These calculated values have been blurred a little, so none is exact.

Using approximate r2SCAN (Ansatz, relaxing), we find that the grain boundary segregation energy per defect for a (112̄2) grain boundary in Ru with interstitial C at site 1 and substitutional C at the loose site is 0.11 eV.
Applied to the Ba₂ZrO₄ (001)/CdTe (100) interface, approximate r2SCAN+rVV10 with HSE06 band edges gives the conduction-band offset (Ba₂ZrO₄ minus CdTe) as 1.3 eV.
Entry for vacancy-mediated S diffusion on the Si sublattice in elemental silicon (Fd3̄m, diamond-cubic, neutral charge state) (remark: By r2SCAN's final energies the form with 2 unpaired electrons is 0.03 eV lower, but its own barrier failed a test; By HSE06's final energies the form with 2 unpaired electrons is 0.12 eV lower, but its own barrier failed a test): approximate DFT-HSE06 highest transition-state energy among solute hops = about 1.8 eV.
The value we adopt for the approximate DFT-r2SCAN upper-bound estimate of the three-dimensional migration energy barrier of migration of the Ge interstitial in lanthanum sesquioxide (P3̄m1, hexagonal, 4+ charge state) (remark: The lowest form's or the saddle's largest moves, in the smaller cell and then in HSE06, add up to over 0.8 Å, so HSE06's value is less sure) is about 2.25 eV.
The approximate DFT-r2SCAN data give the work per unit area to separate the interface without relaxation for Ir3Ni on amorphous ZrO2 (remark: a learned potential made the glass) as 1.72 J/m2.
Note that the approximate DFT-r2SCAN (3-/4-) CTL above the VBM for the vacancy–Cd complex (VGa–CdGa) in alpha-gallium mononitride (remark: Cd_Ga–v_Ga(-4) may not be converged; Cd_Ga–v_Ga can rearrange into a lower defect) is about 2.78 eV.
Note that the approximate DFT-r2SCAN relative energy (substituting for In in atomic layer 3 of InP, vs. main interface site) for Mg substituting for Ga or In at the In₀.₅Ga₀.₅As/InP(001) interface (at a coverage of 1.43 × 10¹⁴ atoms cm⁻²) is about 0.1 eV.
Note on migration of the Cr interstitial in zinc telluride (F4̄3m, zinc-blende, neutral charge state, unpaired electrons: 4) (remark: The search reached its limit of time before it had tried every likely hop, so a lower path is likelier than usual; In r2SCAN, at the highest saddle, a mostly filled level lies 0.15 eV above the host's conduction edge, so with that method's gap the defect may not hold this charge there; The lowest form's or the saddle's largest moves, in the smaller cell and then in HSE06, add up to over 0.8 Å, so HSE06's value is less sure): migration energy (Em) for three-dimensional transport with approximate DFT-HSE06 is 1.30 eV.
We consider the P–Ge complex (PN–GeGa) in hexagonal gallium mononitride, for which the approximate DFT-HSE06 pair binding energy for neutral defects (energy cost of separating the pair) is 0.2 eV.
This section concerns the vacancy–N complex (VY–NO) in cubic yttrium sesquioxide (remark: N_O–v_Y(-4) may not be converged), whose pair binding energy for Fermi level at the conduction band minimum (energy cost of separating the pair) in approximate DFT-HSE06 is about -1.87 eV.
In approximate DFT-HSE06, the metastable (3+/2+) CTL below the CBM associated with the O–Si complex (Oᵢ–Si_C) in 4H-carborundum is about 3.54 eV.
